Estimates, from a fitted model

ML-estimated bulk modulus [gigapascals]
Nb₀.₆₈Re₀.₃₂, 240
TaICoN, 75
KCa₂Ta₃O₁₀, 100
NdGe₃Ru, 105
cerium gallate, 175
Nb₀.₇₃Ta₀.₂₇Se₂, 48.9
Na3GaN2, 59
Rh₄Os, 289